Machine-learning estimates, not calculations

estimated HSE06 run on rutile TiO2 (space group P42/mnm), nearest-neighbour configuration of Mo at a site normally held by Ti and substitutional N on the O site finished: binding energy (positive if they attract) (Mo_Ti(+2) + N_O(+5) → Mo_Ti–N_O(+7)) = -0.43 eV
ML-predicted HSE06 run on monoclinic HfO2, Nb atom occupying a Hf site beside Na at a Hf site finished: charge-conserving binding energy for Na_Hf(-3) + Nb_Hf(-1) → Na_Hf–Nb_Hf(-4) = -0.58 eV
estimated HSE06 run on 3C-SiC, Ru occupying one Si site adjacent to the B_Si substitutional defect finished: equilibrium binding energy at the valence band's top = 0.66 eV
estimated HSE06 run on wurtzite GaN, Ge replacing a Ga atom paired with a Fe atom at an interstitial site finished: binding energy for all-neutral constituents = 0.02 eV
ML-estimated HSE06 run on monoclinic ZrO2 (space group P21/c), In on Zr's site next to Sr on Zr's site finished: stabilization energy of the pair in In_Zr(-1) + Sr_Zr(-2) → In_Zr–Sr_Zr(-3) = -0.23 eV
surrogate HSE06 run on zinc-blende GaP, nearest-neighbour configuration of Se occupying one P site and the Na_i defect finished: binding energy of the +2 complex = -0.42 eV
surrogate HSE06 run on germanium, extra, interstitial fluorine atom paired with interstitial nitrogen finished: pair binding energy for a Fermi level at the conduction band's bottom = 0.64 eV
estimated HSE06 run on h-BN (space group P63/mmc), Hf at a site normally held by B next to Hf substituting for B finished: E_B (neutral) = 1.78 eV
ML-estimated HSE06 run on cubic Sc2O3, N substituting for O and the F_O substitutional defect on neighbouring sites finished: binding energy (positive if they attract) (F_O(+1) + N_O(+4) → F_O–N_O(+5)) = -0.92 eV
ML-predicted HSE06 run on periclase (MgO), complex of F on the O site and a Na_i interstitial finished: pair binding energy for a Fermi level at the conduction band's bottom = 0.36 eV
estimated HSE06 run on beta-Ga2O3 (space group C2/m), Ta on the Ga sublattice in the first coordination shell of the F interstitial finished: energy gain upon Ta_Ga(0) + F_i(-1) → Ta_Ga–F_i(-1) = 0.54 eV
ML-HSE06 run on α-quartz SiO2 (space group P3221), single Zn atom replacing Si as a nearest neighbour of an interstitial Si atom finished: binding energy with the Fermi level at mid-gap = 4.56 eV